Predictions of a model fitted to DFT for known or invented materials (not simulated directly):

ML-r2SCAN with spin–orbit coupling gives ClPaGeO6 (P-31c) a magnitude of the valence-band spin splitting of 0.00 meV.
ML-r2SCAN with spin–orbit coupling predicts that BaAs2O6 (P-31m) has a magnitude of the valence-band spin splitting of 0.00 meV.
ML-r2SCAN with spin–orbit coupling gives C8H8S4 (P21/c) a magnitude of the valence-band spin splitting of 0.00 meV.
ML-r2SCAN with spin–orbit coupling predicts that Mg9Al14Zn3O33 (P21/c) has a magnitude of the valence-band spin splitting of 0.00 meV.
ML-r2SCAN with spin–orbit coupling gives Ca2TeS (R-3m) a magnitude of the valence-band spin splitting of 0.00 meV.
ML-r2SCAN with spin–orbit coupling gives K3Zn3PO7 (Cmcm) a magnitude of the valence-band spin splitting of 0.00 meV.
ML-r2SCAN with spin–orbit coupling gives Pb8H9POS (P-1) a magnitude of the valence-band spin splitting of 0.00 meV.
ML-r2SCAN with spin–orbit coupling predicts that CsNa2YCl6 (R3) has a magnitude of the valence-band spin splitting of 4.46 meV.
ML-r2SCAN with spin–orbit coupling predicts that Ag2CdGeSe4 (Pmn21) has a magnitude of the valence-band spin splitting of 0.42 meV.
ML-r2SCAN with spin–orbit coupling gives lithium metaniobate (P4mm) a magnitude of the valence-band spin splitting of 0.06 meV.
ML-r2SCAN with spin–orbit coupling predicts that RaNa4SiSe2S4 (I222) has a magnitude of the valence-band spin splitting of 0.62 meV.
ML-r2SCAN with spin–orbit coupling predicts that Cs2TiSe3 (C2/m) has a magnitude of the valence-band spin splitting of 0.00 meV.
ML-r2SCAN with spin–orbit coupling gives Nb3Sb(PS4)6 (R3) a magnitude of the valence-band spin splitting of 0.83 meV.
ML-r2SCAN with spin–orbit coupling predicts that Li8YBi4As3Se16 (C2/c) has a magnitude of the valence-band spin splitting of 0.00 meV.
ML-r2SCAN with spin–orbit coupling predicts that SrAl2Se4 (P4/nbm) has a magnitude of the valence-band spin splitting of 0.00 meV.
ML-r2SCAN with spin–orbit coupling gives KLiPbO2 (P-1) a magnitude of the valence-band spin splitting of 0.00 meV.
ML-r2SCAN with spin–orbit coupling gives Au3PTe2S2 (Pmn21) a magnitude of the valence-band spin splitting of 29.61 meV.
ML-r2SCAN with spin–orbit coupling gives Na7Al2P5 (P21/m) a magnitude of the valence-band spin splitting of 0.00 meV.
ML-r2SCAN with spin–orbit coupling predicts that LiSr3P2H (Pnma) has a magnitude of the valence-band spin splitting of 0.00 meV.
ML-r2SCAN with spin–orbit coupling predicts that C29H35ClO6 (P1) has a magnitude of the valence-band spin splitting of 0.01 meV.
ML-r2SCAN with spin–orbit coupling predicts that potassium tetrafluoroaurate(III) (I4/mcm) has a magnitude of the valence-band spin splitting of 0.00 meV.
ML-r2SCAN with spin–orbit coupling predicts that C10H14Br2FN (P-1) has a magnitude of the valence-band spin splitting of 0.00 meV.
ML-r2SCAN with spin–orbit coupling gives Ca2Ag2SbP (P-6m2) a magnitude of the valence-band spin splitting of 0.00 meV.
ML-r2SCAN with spin–orbit coupling predicts that BaLi2Te2 (Pnma) has a magnitude of the valence-band spin splitting of 0.00 meV.
ML-r2SCAN with spin–orbit coupling gives GeTeSe (Pbcn) a magnitude of the valence-band spin splitting of 0.00 meV.
ML-r2SCAN with spin–orbit coupling predicts that TaTlSeBr6 (Pbcn) has a magnitude of the valence-band spin splitting of 0.00 meV.
ML-r2SCAN with spin–orbit coupling predicts that GeSi2S6 (R3) has a magnitude of the valence-band spin splitting of 5.04 meV.
ML-r2SCAN with spin–orbit coupling gives B2SeSF14 (Pbca) a magnitude of the valence-band spin splitting of 0.00 meV.
ML-r2SCAN with spin–orbit coupling gives Sr5Ca7Ni3Br30 (C2) a magnitude of the valence-band spin splitting of 0.60 meV.
ML-r2SCAN with spin–orbit coupling gives Si8H18N2FeO2 (Pc) a magnitude of the valence-band spin splitting of 0.14 meV.
ML-r2SCAN with spin–orbit coupling gives C4H14BaN2O7 (P-1) a magnitude of the valence-band spin splitting of 0.00 meV.
ML-r2SCAN with spin–orbit coupling gives LiCuIn2Se4 (I-4) a magnitude of the valence-band spin splitting of 0.05 meV.